Estimates, from a fitted model

# ML-estimated bulk modulus K [GPa]
Co3Se3.3S0.7 | 94
Ba2H (barium hydride) | 12.8
BaCu3P4O14 | 61
intermetallic CeSn7Pt2 | 88
Pt5Al1.02Si1.98 | 225
Mg2Mo3O17Se3 | 45.2
K2SBr6 | 16.4
SbN2 | 66
Pd2Cr3N (palladium chromium nitride) | 207
LiTc7O12 (lithium technetium oxide) | 192
K2ZrGe3O9 | 70
Al2Cd0.02Mg0.98O4 (aluminum cadmium magnesium oxide) | 196
LuF2 | 88
YbAs12 (ytterbium arsenide) | 45.2
Cs2TcSn3B3F21 | 14.1
Y3Ho6TaTc6O28 | 164
Cr2CuTeO6 | 101
intermetallic YbIn2Rh2 | 115
Ti3Si0.6Ge0.4C2 | 173
TmBiAu | 81
Ba2Re3O8 (barium rhenium oxide) | 134
Mg1.38Fe0.62SiO4 | 137
CoLiZrAl | 108
EuSi3Mo | 105